Surrogate-model predictions

Calculations on a nearest-neighbor pair of substitutional Nb on the Ga sublattice and a Na_Ga substitution in β-Ga2O3 with ML-estimated HSE06 yield a pair binding energy for a Fermi level at the conduction band's bottom of 0.44 eV.

With ML-estimated HSE06, we obtain for a nearest-neighbor pair of N at an As site and substitutional C on the As sublattice in zinc-blende AlAs a binding energy (positive if they attract) (between neutral defects) of -0.18 eV.